Machine-learning estimates, not calculations

[ML-predicted HSE06] 2H-WSe2 (P63/mmc), Nb on W's site next to Se on W's site: binding energy of the -1 complex = 0.09 eV
[surrogate HSE06] wurtzite GaN, C interstitial and one Cu atom in an interstitial position on neighbouring sites: defect-pair binding energy for C_i(-1) + Cu_i(+1) + e⁻ → C_i–Cu_i(-1) = 1.76 eV
[ML-estimated HSE06] zinc-blende GaAs, nearest-neighbor pair of interstitial Mn and C in place of one Ga atom: binding energy (positive if they attract) (C_Ga(+1) + Mn_i(+1) → C_Ga–Mn_i(+2)) = 0.29 eV
[surrogate HSE06] zinc-blende ZnS, Hf on Zn's site next to a vacancy of Zn: binding energy of the +2 complex = 0.5 eV
[ML-estimated HSE06] crystalline InGaZnO4, with Ga and Zn ordered in rows, complex of an iron atom occupying a zinc site and an extra, interstitial nitrogen atom: complex binding energy for total charge -1 = 0.5 eV
[ML-estimated HSE06] silicon (Si), vanadium interstitial adjacent to substitutional Al: binding energy (positive if they attract) (Fermi level at mid-gap) = 1.03 eV
[ML-estimated HSE06] tetragonal SrTiO3, interstitial Be next to interstitial Mn: charge-neutral pair binding energy = 0.11 eV
[ML-predicted HSE06] 4H-SiC (P63mc), B_Si-Fe_i pair: binding energy when E_F lies at the conduction band's bottom = 0.55 eV
[ML-HSE06] monoclinic HfO2 (P21/c), B on Hf's site next to Na on Hf's site: Fermi-level-dependent binding energy at the conduction band's bottom = -0.47 eV
[estimated HSE06] zinc-blende InP (F-43m), first-neighbour pair formed by substitutional Sb on the In site and W at a site normally held by In: binding energy at E_F = the valence band's top = -1.48 eV
[ML-estimated HSE06] rhombohedral LaAlO3, Zn occupying one Al site as a nearest neighbour of Mo occupying one La site: fixed-charge binding energy (q = -3) = -0.09 eV
[surrogate HSE06] rutile GeO2, chromium interstitial beside yttrium on the germanium site: charge-neutral pair binding energy = 3.56 eV
[ML-HSE06] wurtzite ZnO (P63mc), nearest-neighbour configuration of one Mo atom in place of a host Zn atom and substitutional Cl on the O site: stabilization energy of the pair in Cl_O(+1) + Mo_Zn(+1) + e⁻ → Cl_O–Mo_Zn(+1) = -0.37 eV
[ML-HSE06] cuprite Cu2O, Li replacing a Cu atom paired with a Mo_Cu substitution: equilibrium binding energy at the valence band's top = 0.13 eV
[ML-HSE06] cubic BN, Ni on the B sublattice immediately neighbouring substitutional P on the B site: complex binding energy, Ni_B(-1) + P_B(0) → Ni_B–P_B(-1) = 2.26 eV
[ML-predicted HSE06] SiGe, ordered as zinc blende (the real alloy is random), Ag at a site normally held by Si immediately neighbouring Cr at a site normally held by Ge: binding energy (positive if they attract) (between neutral defects) = 1.06 eV